Throughout this document, values are a machine-learned model's estimates of what the named functional would produce, not calculations or measurements. Some random noise has been added.

Going by ML-r2SCAN, the best-site segregation energy for gold at an interstitial site placed at the Ti0.6Zn0.4O1.6-on-SiGe(100) interface (remark: an idealized interface; a learned potential made the glass) should be -1.77 eV.
The ML-r2SCAN data give the segregation energy (energy change on moving the dopant from inside the semiconductor to its most stable interface site) for boron on a host lattice site at the interface between V3Ir and Si(100) (remark: an idealized interface) as -0.9 eV.
[ML-r2SCAN] The segregation energy for a single magnesium atom replacing Si at the plane of contact between Li and Si(100) (remark: an idealized interface) is -2.6 eV.
We report the ML-r2SCAN dopant segregation energy (positive if the dopant prefers the semiconductor interior to every interface site) for interstitial fluorine at the Ge(100) face beneath a layer of YSb (remark: an idealized interface) as -3.2 eV.
Note that the ML-r2SCAN segregation energy (best interface site versus semiconductor bulk, negative values favour pile-up) for the selenium-on-Si substitution at the junction of NiGa (CsCl type) and SiGe(100) (remark: an idealized interface) is -1.5 eV.
With ML-r2SCAN, the bulk-to-interface segregation energy for the Zn_Si substitutional defect at the plane of contact between TiGe2 (C54) and Si(111) (remark: an idealized interface) is about -1.6 eV.
Here the interface segregation energy (referenced to the dopant inside the semiconductor, negative if the best interface site attracts it) for substitutional tin in the interfacial region of Sn/Ge(111) (remark: an idealized interface) is given by ML-r2SCAN as -0.2 eV.
